C3H11NO7S2Zn in P-1
functional: ML-r2SCAN + spin-orbit coupling
valence spin splitting coefficient α: 0.0000 eV Å